{"compound": "Au3Fe2Mn10Zr2C3N5", "space_group": "Imm2, orthorhombic", "method": "ML-r²SCAN", "cohesive energy E_c [eV atom⁻¹]": 4.92}
{"compound": "AlZn2Pd4La", "space_group": "R-3m, rhombohedral", "method": "ML-r²SCAN", "reflectivity for light of wavelength 550 nm [%]": 61.3}
{"compound": "ZnAgYP2", "space_group": "P3m1, trigonal", "method": "ML-r²SCAN", "birefringence magnitude": 0.068}
{"compound": "SrCo2Zn9", "space_group": "I41/amd", "method": "ML-r²SCAN", "cohesive energy E_c [eV atom⁻¹]": 2.17}